Estimates for ideal, clean interfaces

compound & functional & remark & W$_{sep}$ [J/m2] \\
\hline
fluorite CaF$_2$(111)/fergusonite GdNbO$_4$(110) junction & ML-r²SCAN+rVV10 & - & 0.85 \\
P63/mmc Er(10-10) on P6/mmm YCu5(0001) & ML-r²SCAN+rVV10 & - & 3.09 \\
fcc Au(100)/D03 Fe$_3$Al(100) junction & ML-r²SCAN+rVV10 & - & 3.92 \\
Pm-3m Fe4N(100) on P63/mmc WS2(0001) & ML-r²SCAN+rVV10 & this method failed a lab check: work of separation & 1.44 \\